Estimates only: a machine-learned model predicted what each named method would give, and no value below is a calculation or measurement. Some random noise has been added.

We report the estimated r2SCAN interface segregation energy (lowest-energy interface site minus semiconductor bulk site) for S on a host lattice site sitting between the Lu film and the Si(110) surface (remark: an idealized interface) as -4.0 eV.
Based on estimated HSE06, the interstitial detachment energy (cost of moving the added interstitial far from the cluster, all species neutral) for a dopant-vacancy complex of composition C4V in silicon after capturing one Mo atom in an interstitial position is estimated at 2.5 eV.
Evaluating the binding energy (positive if they attract) (between neutral defects) for Ge(Sr)-Zr(Ti) in antiferrodistortive strontium titanate with estimated HSE06 gives about 0.6 eV.
The entry for substitutional Sn at the plane of contact between a-In$_{0.9}$P$_{0.1}$O$_{1.6}$ and Si(001) (remark: an idealized interface; a learned potential made the glass) records the estimated r2SCAN dopant segregation energy (positive if the dopant prefers the semiconductor interior to every interface site) as about -0.53 eV.
Estimated association energy (neutral pair from neutral constituents, isolated defects minus complex) for a nearest-neighbor Ru(i)–Vac(O) pair in anatase (TiO2) (estimated HSE06): 0.6 eV.
The Eb for neutral defects (isolated defects minus complex) obtained with estimated HSE06 for the vacancy-Ga pair (V_Zn–Ga_Zn) in cubic zinc selenide is 2.3 eV.
At the estimated HSE06 level, the interstitial trapping energy for the Ru interstitial held at the dopant-decorated vacancy Mg3V in diamond cubic Si (Fd-3m) (remark: all defects neutral) is 2.3 eV.
